A fitted model's guesses

ML-DFT (r2SCAN) predicts that Cs$_{4}$H$_{2}$ClF (space group C2) (remark: without LO-TO splitting) has an ω$_{max}$(Γ) of 693 cm^-1.
ML-r²SCAN+U+rVV10 predicts that Rb2Co2O5 (space group Cmce) has a compression modulus of 32 GPa.
ML-r²SCAN with hybrid band edges, after melting in r²SCAN predicts that the a-SiO$_{1.45}$N$_{0.36}$/Ge heterojunction (remark: this method failed a lab check) has a conduction band offset ΔE$_{c}$ (positive if lower in Ge) of 4.0 eV.
ML-DFT-PBEsol predicts that Ta$_{2}$HfNa$_{4}$Sb$_{5}$ (space group F$\bar{4}$3m) has an elastic shear modulus of 9 GPa.
ML-r²SCANh gives SrZn2O3 (space group Immm) an estimated E$_{gap}$ of 2.8 eV.
ML-r²SCAN+rVV10 gives bismuth arsenide (BiAs) (space group C2/m) (remark: without LO-TO splitting) an ω$_{max}$(Γ) of 194 cm^-1.
ML-r²SCAN+rVV10 predicts that melt-quenched amorphous N-Ta-H-Si (26 at.% Ta, 20 at.% H and 13 at.% Si, balance N, ρ = 2.616 g/cm³) (remark: a learned potential made the glass) has an E-modulus of 204 GPa.
ML-HSE06+SOC predicts that a Zn$_{0.1875}$Cd$_{0.125}$Mg$_{0.6875}$S/Zn$_{0.1875}$Mg$_{0.8125}$S$_{0.5625}$Se$_{0.4375}$ heterostructure on a (001) Zn$_{0.3125}$Mg$_{0.6875}$Se substrate (remark: this method failed a lab check) has a valence band offset ΔE$_{v}$ (positive if lower in Zn$_{0.1875}$Mg$_{0.8125}$S$_{0.5625}$Se$_{0.4375}$) of -0.2 eV.
ML-DFT (r2SCAN) predicts that amorphous Fe92Ta8 (remark: a learned potential made the glass) has a formation energy per atom of 0.1 eV atom⁻¹.
ML-HSE06+SOC predicts that In0.625Ga0.375As/In0.25Al0.75As0.4375Sb0.5625 on GaSb(110) (remark: this method failed a lab check) has a conduction band offset ΔE$_{c}$ (positive if lower in In$_{0.625}$Ga$_{0.375}$As) of 1.3 eV.
ML-hybrid DFT (HSE06) predicts that a vanadium substitutional on Ga in AlGaF$_{6}$ (space group R$\bar{3}$) (remark: further charges may be stable) has an acceptor ionization energy (0/−1) of 7.3 eV.
ML-DFT (r2SCAN) gives an Au$_{4}$SrAs$_{2}$(10$\bar{1}$1) slab (space group R$\bar{3}$m) a work function of 4.4 eV.
ML-RPBE predicts that an Ag$_{3}$Co$_{8}$(0001) slab (space group R$\bar{3}$m) has a RPBE adsorption energy of CO of -0.3 eV.
ML-r²SCAN+rVV10 gives 1L-PtS$_{2}$ in contact with Sn(100) an ideal work of separation (unrelaxed) of 0.5 J m⁻².
ML-r²SCAN+rVV10 predicts that amorphous P69Sr31 oxynitride with 20% N (remark: a learned potential made the glass) has an E-modulus of 60 GPa.
ML-r²SCAN+rVV10 predicts that Ba$_{5}$Sb$_{4}$(100) on a TlErS$_{2}$(0001) substrate (remark: this method failed a lab check) has a work of separation of 0.5 J m⁻².
ML-r²SCAN+rVV10 with HSE06 band edges gives a Sb monovacancy in K$_{3}$SbSe$_{2}$S$_{2}$ (space group Cmm2) (remark: further charges may be stable) an acceptor ionization energy (0/−1) of 1.8 eV.
ML-r²SCAN+rVV10 with HSE06 band edges gives a cubic CdSe(110)/cubic SrZrO$_{3}$(100) heterostructure a valence band offset ΔE$_{v}$ (positive if lower in SrZrO$_{3}$) of 1.4 eV.
ML-r²SCAN with HSE06's shift gives amorphous Zr46Hf40Y14 oxide (remark: a learned potential made the glass; this method failed a lab check) an estimated optical band gap E$_{g}$ from the Tauc plot of 5.2 eV.
ML-HSE06+SOC gives CdTe/Hg0.25Cd0.75S0.0625Te0.9375 on Hg0.625Mg0.375Te(001) (remark: this method failed a lab check) a valence band offset ΔE$_{v}$ (positive if lower in Hg$_{0.25}$Cd$_{0.75}$S$_{0.0625}$Te$_{0.9375}$) of -0.1 eV.
ML-r²SCAN+rVV10 predicts that K2PrSbS4 (space group P21) has an effective mass of electrons of 0.6 m_e.
ML-r²SCAN+rVV10 gives the interface between Ru(0001) and LiTaO$_{3}$(10$\bar{1}$0) (lithium niobate structure) (remark: this method failed a lab check) a work of separation of 1.4 J m⁻².
ML-r²SCAN+rVV10 gives the interface between Ag(001) and BeO(10$\bar{1}$0) (wurtzite structure) (remark: this method failed a lab check) a work of separation of 0.6 J m⁻².
ML-r²SCAN+rVV10 gives Rb5FeS4 (space group Cmc21) a compression modulus of 21 GPa.